Surrogate-model predictions

1. Pt₂B(0001)/RbO(011) interface: ML-estimated r2SCAN+rVV10 (remark: this method failed a lab check: work of separation) work of interfacial separation 0.8 J m⁻²
2. Cu₂CdSiSe₄(010)/SrUO₄(011̄2) interface: ML-estimated r2SCAN+rVV10 work of interfacial separation 0.7 J m⁻²
3. Po(100)/SrMg(110) interface: ML-estimated r2SCAN+rVV10 work of interfacial separation 1.5 J m⁻²
4. Ni₃Ge(110)/Bi₄Si₃O₁₂(100) interface: ML-estimated r2SCAN+rVV10 (remark: this method failed a lab check: work of separation) work of interfacial separation 1.6 J m⁻²
5. Cmcm Pd3S(001) on Pm-3m Ba3SnO(100): ML-estimated r2SCAN+rVV10 work of interfacial separation 2.5 J m⁻²
6. Pmmn RuB2(110) on P4/mmm TiAlN2(001) [rock salt (100)]: ML-estimated r2SCAN+rVV10 work of interfacial separation 2.6 J m⁻²
7. F-43m AlP(110) on P4/nmm SnO(001): ML-estimated r2SCAN+rVV10 work of interfacial separation 0.5 J m⁻²
8. P63/mmc Ti(0001) on Fm-3m TiN(100): ML-estimated r2SCAN+rVV10 work of interfacial separation 3.4 J m⁻²
9. TiRe(100)/Na₂S(110) interface: ML-estimated r2SCAN+rVV10 (remark: this method failed a lab check: work of separation) work of interfacial separation 1.4 J m⁻²
10. NbB₂(0001)/NdZn(100) interface: ML-estimated r2SCAN+rVV10 work of interfacial separation 3.7 J m⁻²
11. ZrS(001)/Ge₄As₂Te₇(0001) interface: ML-estimated r2SCAN+rVV10 (remark: this method failed a lab check: work of separation) work of interfacial separation 0.5 J m⁻²
12. Pm-3m MgPd(110) on F-43m ZnTe(110): ML-estimated r2SCAN+rVV10 (remark: this method failed a lab check: work of separation) work of interfacial separation 1.1 J m⁻²
13. Na(110)–MnP-type NiSi(210) interface: ML-estimated r2SCAN+rVV10 (remark: this method has passed no lab check, and failed one on pairs that react) work of separation (WoS) 1.7 J m⁻²
14. Mo₃Te₄(011̄2)/TmAu(110) interface: ML-estimated r2SCAN+rVV10 work of interfacial separation 1.7 J m⁻²
15. Ag(100)/Ge₂Sb₂Te₅(0001) interface: ML-estimated r2SCAN+rVV10 (remark: this method failed a lab check: work of separation) work of interfacial separation 0.9 J m⁻²
16. I4/mmm Y2BiO2(101) on Pm-3m NdZn(100): ML-estimated r2SCAN+rVV10 work of interfacial separation 1.9 J m⁻²
17. β-W(110)/Pd(111) interface: ML-estimated r2SCAN+rVV10 work of interfacial separation 5.3 J m⁻²
18. LuMg(111)/cubic C(111) interface: ML-estimated r2SCAN+rVV10 (remark: this method failed a lab check: work of separation) work of interfacial separation 4.7 J m⁻²
19. V₆Si₅(010)/Pt₃Ge₂(101) interface: ML-estimated r2SCAN+rVV10 work of interfacial separation 3.3 J m⁻²
20. P-3m1 Ti2O(0001) on Pm-3m TiTc(111): ML-estimated r2SCAN+rVV10 work of interfacial separation 5.2 J m⁻²
21. Pb(001)–orthorhombic perovskite-type LaInO₃(001) interface: ML-estimated r2SCAN+rVV10 (remark: this method failed a lab check: a work of adhesion's change between two substrates) work of separation (WoS) 0.6 J m⁻²
22. P42/nmc ZrO2(100) on Fm-3m Li2S(111): ML-estimated r2SCAN+rVV10 work of interfacial separation 1.3 J m⁻²
23. CaO(100)/FeBO₃(101̄1) interface: ML-estimated r2SCAN+rVV10 work of interfacial separation 1.3 J m⁻²
24. LaZn₅(101̄0)/SrTiO₃(100) interface: ML-estimated r2SCAN+rVV10 (remark: this method failed a lab check: work of separation) work of interfacial separation 1.7 J m⁻²
25. ZrB₁₂(111)/AlSb(111)B interface: ML-estimated r2SCAN+rVV10 (remark: this method failed a lab check: work of separation) work of interfacial separation 1.8 J m⁻²
26. Ni₂Si(100)/TaO₂(110) interface: ML-estimated r2SCAN+rVV10 work of interfacial separation 2 J m⁻²
27. LiZnP(110)/LaVO₄(010) interface: ML-estimated r2SCAN+rVV10 work of interfacial separation 1 J m⁻²
28. ZrS₃(001)/BaSb₂O₆(101̄1) interface: ML-estimated r2SCAN+rVV10 work of interfacial separation 0.3 J m⁻²
29. VRh₃(100)/MnPd(110) interface: ML-estimated r2SCAN+rVV10 work of interfacial separation 4.2 J m⁻²
30. Fe(110)/Ag(111) interface: ML-estimated r2SCAN+rVV10 work of interfacial separation 2.8 J m⁻²
31. ZnSiN₂(010)/CsCuO(100) interface: ML-estimated r2SCAN+rVV10 work of interfacial separation 0.9 J m⁻²
32. PrMg(110)/RbF(100) interface: ML-estimated r2SCAN+rVV10 (remark: this method failed a lab check: work of separation) work of interfacial separation 0.4 J m⁻²